formula & space group & system & method & remark & result \\
\hline
monoclinic In2Po2O7 & C2/m & Po-site Nb (Nb(Po)), in the growth that favours it most & ML-r²SCAN with HSE06 band edges & further charges may be stable & E_form (EF at midgap) 0.8 eV \\
orthorhombic Ag2Sr2SeSF2 & Pmma & F-site N (N(F)) & an ML model of the study of a defect (r²SCAN+rVV10, against HSE06's band edges) & further charges may be stable & defect formation energy at mid-gap under the most favorable growth conditions 3.8 eV \\
cubic Ag2O (argentous oxide) & Fm-3m & O interstitial (O(i)), in the growth that favours it most & ML-r²SCAN with HSE06 band edges & further charges may be stable & E_form (EF at midgap) 1.4 eV \\
CuGaTeS & I212121 & Te vacancy, in the growth that favours it most & ML-r²SCAN with HSE06 band edges & further charges may be stable & E_form (EF at midgap) 1.7 eV \\
Mg3Be4Te7 & C2 & Al on Mg's site, in the growth that favours it most & ML-r²SCAN with HSE06 band edges & further charges may be stable & E_form (EF at midgap) 0.4 eV \\
rhombohedral CrCo2S4 & R-3m & S-site Cl (Cl(S)), in the growth that favours it most & ML-r²SCAN with HSE06 band edges & further charges may be stable & E_form (EF at midgap) 0.8 eV \\
cubic ordered AlSb0.75As0.25 & P-43m & Al-site vanadium & an ML model of the study of a defect (r²SCAN+rVV10, against HSE06's band edges) & further charges may be stable & defect formation energy at mid-gap under the most favorable growth conditions 1.5 eV \\
cubic ZnAl2O4 (zinc aluminate) & Fd-3m & Al-site Si (Si(Al)), in the growth that favours it most & ML-r²SCAN with HSE06 band edges & further charges may be stable & E_form (EF at midgap) 0.2 eV \\